Estimated by a model fitted to DFT

{"compound": "zinc blende InP", "space_group": "F-43m, #216", "system": "defect pair of beryllium substituting for indium and boron substituting for indium", "method": "estimated HSE06 hybrid DFT", "Eb (Fermi level at the valence band maximum, energy released on pairing) [eV]": -0.03}
{"compound": "monoclinic HfO2", "space_group": "P21/c", "system": "S on O's site next to Y on Hf's site", "method": "ML-HSE06 hybrid DFT", "Eb ((S(O)–Y(Hf))⁻² formed from S(O)⁻¹ + Y(Hf)⁻¹, energy released on pairing) [eV]": 0.11}
{"compound": "zinc-blende SiGe", "space_group": "F-43m", "system": "interstitial F next to interstitial Na, an ordered alloy", "method": "ML-HSE06 hybrid DFT", "Eb (neutral defects, energy released on pairing) [eV]": 1.66}
{"compound": "Cu2O", "space_group": "Pn-3m, #224", "system": "defect pair of the oxygen vacancy and scandium substituting for copper", "method": "ML-HSE06 hybrid DFT", "Eb ((Sc(Cu)–V(O))⁺¹ formed from Sc(Cu)⁺¹ + V(O)⁰, energy released on pairing) [eV]": 0.23}
{"compound": "sinoite (Si2N2O)", "system": "defect pair of phosphorus substituting for silicon and hafnium substituting for silicon", "method": "ML-predicted HSE06 hybrid DFT", "Eb ((Hf(Si)–P(Si))⁺¹ formed from Hf(Si)⁰ + P(Si)⁺¹, energy released on pairing) [eV]": 0.39}
{"compound": "wurtzite BeO", "space_group": "P6_3mc, #186", "system": "defect pair of tantalum substituting for beryllium and nitrogen substituting for oxygen", "method": "estimated HSE06 hybrid DFT", "Eb (Fermi level in the middle of the gap, energy released on pairing) [eV]": 1.92}
{"compound": "zinc blende GaAs", "system": "defect pair of selenium substituting for arsenic and cadmium substituting for gallium", "method": "estimated HSE06 hybrid DFT", "Eb (Fermi level at the conduction band minimum, energy released on pairing) [eV]": 0.56}
{"compound": "hexagonal La2O3", "space_group": "P-3m1", "system": "As on O's site next to Y on La's site", "method": "ML-HSE06 hybrid DFT", "Eb ((As(O)–Y(La))⁺³ formed from As(O)⁺³ + Y(La)⁰, energy released on pairing) [eV]": 0.59}
{"compound": "ordered Hf0.5Zr0.5O2", "space_group": "Pc, #7", "system": "defect pair of the zirconium vacancy and lanthanum substituting for zirconium, an ordered alloy", "method": "ML-estimated HSE06 hybrid DFT", "Eb (neutral defects, energy released on pairing) [eV]": 1.23}
{"compound": "monoclinic ZrO2", "space_group": "P21/c", "system": "Re on Zr's site next to interstitial Na", "method": "surrogate HSE06 hybrid DFT", "Eb (neutral defects, energy released on pairing) [eV]": 0.84}
{"compound": "wurtzite AlN", "space_group": "P63mc", "system": "Ga on Al's site next to La on Al's site", "method": "surrogate HSE06 hybrid DFT", "Eb ((Ga(Al)–La(Al))⁰ formed from Ga(Al)⁰ + La(Al)⁰, energy released on pairing) [eV]": 0.02}
{"compound": "Ge-I", "system": "defect pair of a single vacancy and substitutional zinc", "method": "ML-HSE06 hybrid DFT", "Eb (Fermi level at the valence band maximum, energy released on pairing) [eV]": 1.34}
{"compound": "hexagonal GaN", "system": "defect pair of yttrium substituting for gallium and iron substituting for gallium", "method": "surrogate HSE06 hybrid DFT", "Eb ((Fe(Ga)–Y(Ga))⁻¹ formed from Fe(Ga)⁻¹ + Y(Ga)⁰, energy released on pairing) [eV]": 0.13}
{"compound": "4H-SiC", "system": "defect pair of selenium substituting for carbon and fluorine substituting for carbon", "method": "surrogate HSE06 hybrid DFT", "Eb ((F(C)–Se(C))⁻¹ formed from F(C)⁻¹ + Se(C)⁰, energy released on pairing) [eV]": 1.68}
{"compound": "α-Al2O3", "space_group": "R-3c, #167", "system": "defect pair of an interstitial vanadium atom and chlorine substituting for oxygen", "method": "estimated HSE06 hybrid DFT", "Eb ((Cl(O)–vanadium(i))⁺² formed from Cl(O)⁺¹ + vanadium(i)⁺¹, energy released on pairing) [eV]": -0.2}
{"compound": "diamond cubic Si", "space_group": "Fd-3m, #227", "system": "defect pair of an interstitial vanadium atom and substitutional germanium", "method": "surrogate HSE06 hybrid DFT", "Eb (neutral defects, energy released on pairing) [eV]": 0.03}
{"compound": "ceria (CeO2)", "system": "defect pair of zirconium substituting for cerium and magnesium substituting for cerium", "method": "ML-HSE06 hybrid DFT", "Eb ((Mg(Ce)–Zr(Ce))⁰ formed from Mg(Ce)⁰ + Zr(Ce)⁰, energy released on pairing) [eV]": 0.51}
{"compound": "cubic Sc2O3", "space_group": "Ia-3", "system": "Hf on Sc's site next to Ni on Sc's site", "method": "ML-predicted HSE06 hybrid DFT", "Eb ((Hf(Sc)–Ni(Sc))⁻¹ formed from Hf(Sc)⁺¹ + Ni(Sc)⁻², energy released on pairing) [eV]": 0.72}
{"compound": "InGaZnO4", "space_group": "P2/m, #10", "system": "defect pair of the zinc vacancy and yttrium substituting for indium, an ordered alloy", "method": "ML-HSE06 hybrid DFT", "Eb (neutral defects, energy released on pairing) [eV]": 0.11}
{"compound": "zinc blende ZnTe", "system": "defect pair of an interstitial cobalt atom and nitrogen substituting for tellurium", "method": "surrogate HSE06 hybrid DFT", "Eb ((N(Te)–Co(i))⁰ formed from N(Te)⁻¹ + Co(i)⁺¹, energy released on pairing) [eV]": 0.7}
{"compound": "low quartz (SiO2)", "system": "defect pair of magnesium substituting for silicon and iron substituting for silicon", "method": "ML-predicted HSE06 hybrid DFT", "Eb ((Fe(Si)–Mg(Si))⁻² formed from Fe(Si)⁻¹ + Mg(Si)⁻¹, energy released on pairing) [eV]": 0.13}
{"compound": "cubic diamond (C)", "system": "defect pair of an interstitial lithium atom and an interstitial cobalt atom", "method": "ML-HSE06 hybrid DFT", "Eb ((Co(i)–Li(i))⁺¹ formed from Co(i)⁰ + Li(i)⁺¹, energy released on pairing) [eV]": 1.04}
{"compound": "CaF2", "space_group": "Fm-3m", "system": "W on Ca's site next to interstitial H", "method": "ML-HSE06 hybrid DFT", "Eb ((W(Ca)–H(i))⁺¹ formed from W(Ca)⁺¹ + H(i)⁰, energy released on pairing) [eV]": 2.55}
{"compound": "3C-GaP", "system": "defect pair of tin substituting for gallium and indium substituting for gallium", "method": "ML-predicted HSE06 hybrid DFT", "Eb ((In(Ga)–Sn(Ga))⁺¹ formed from In(Ga)⁰ + Sn(Ga)⁺¹, energy released on pairing) [eV]": 0}